Crystal  Space group  Theory  E_form [eV atom⁻¹]
Mn8Cr3Sb3As2  P4/mmm  ML-r²SCAN  -0.18
Ca2ScAu4Ga3  No. 115  ML-r²SCAN  -0.68